{"compound": "yttrium scandium indium silicide (Y₅ScIn₄Si₅)", "space_group": "I4̄", "method": "ML-r2SCAN", "K0 [GPa]": 74}
{"compound": "RbLi₂AsSe₄", "space_group": "P1", "method": "ML-r2SCAN+rVV10", "hole mass [m_0]": 1.5}
{"compound": "ordered Sr₀.₅Ca₁.₅Zn", "space_group": "P4mm", "method": "ML-r2SCAN", "Drude plasma energy ħΩ_p [eV]": 4.2}
{"compound": "Tl₄O(CO₃)", "space_group": "I4̄", "method": "ML-r2SCAN", "hole mass [m_0]": 2.3}
{"compound": "NaCaCl3", "space_group": "R3c", "method": "ML-r2SCAN", "formation energy [eV atom⁻¹]": -2.5}
{"compound": "Zn₀.₇₅Mg₀.₂₅Se–AlAs₀.₉₃₇₅Sb₀.₀₆₂₅ heterointerface, strained to GaAs (001)", "method": "ML-HSE06+SOC", "remark": "this method failed a lab check", "CBO (AlAs₀.₉₃₇₅Sb₀.₀₆₂₅ relative to Zn₀.₇₅Mg₀.₂₅Se) [eV]": 0.1}
{"compound": "Ni2In3 on 6H-SiC(000-1)", "method": "ML-r2SCAN", "interfacial energy [J/m²]": 1.7}
{"compound": "amorphous Si87Mg13 oxynitride with 54% N", "method": "ML-r2SCAN with HSE06's shift", "remark": "a learned potential made the glass; this method failed a lab check", "predicted Tauc gap energy ET [eV]": 5.1}
{"compound": "cubic RhSi(100) on top of fluorite CaF₂(111), fit 3", "method": "ML-r2SCAN+rVV10", "remark": "this method failed a lab check", "separation work [J/m²]": 0.5}
{"compound": "platinum bismuth selenide (Pt₃Bi₂Se₂)", "space_group": "I2₁3", "method": "ML-r2SCAN", "elastic shear modulus [GPa]": 13}
{"compound": "amorphous Mg₂₀.₅Al₁₄.₉Si₄.₇Ti₂.₆O₅₇.₄", "method": "an ML model of a learned potential", "ρ [g/cm³]": 2.9}
{"compound": "delafossite PtCoO₂(011̄2) on top of monoclinic ZrO₂(110)", "method": "ML-r2SCAN+rVV10", "remark": "this method failed a lab check", "separation work [J/m²]": 1.4}
{"compound": "CsBiGeS₄", "space_group": "P2₁/c", "method": "ML-r2SCAN+rVV10 and PBEsol+U", "high-frequency relative permittivity": 6.3}
{"compound": "lithium hafnium aluminum sulfide (LiHf₃Al₂S)", "space_group": "Fd3̄m", "method": "ML-r2SCAN", "K0 [GPa]": 110}
{"compound": "(100) ordered NaGaTe₁.₅Se₀.₅ surface", "space_group": "C2", "method": "an ML model of the study of adsorption in HSE06+D4 (starting from r2SCAN+rVV10's structures)", "adsorption energy E_ads of CO calculated using HSE06 with the D4 dispersion correction [eV]": -0.2}
{"compound": "rutile RuO₂(101)/TiO₂(110) (P4₂/mnm) interface", "method": "ML-r2SCAN+rVV10 with HSE06 band edges", "remark": "this method failed a lab check", "ΦBn [eV]": 1.0}